Estimated by a model fitted to DFT

[ML-predicted DFT-HSE06] HfO2 (space group Pca21), Ta on Hf's site next to Ti on Hf's site: Eb for Ta(Hf)^{•} + Ti(Hf)^{•} → (Ta(Hf)-Ti(Hf))^{••} (isolated defects minus complex) = 0.03 eV
[ML-predicted DFT-HSE06] 4H-SiC (space group P6_3mc, hexagonal), defect pair of germanium incorporated on the carbon sublattice and phosphorus incorporated on the silicon sublattice: Eb for Ge(C)^{×} + P(Si)^{•} → (Ge(C)-P(Si))^{•} (isolated defects minus complex) = 0.46 eV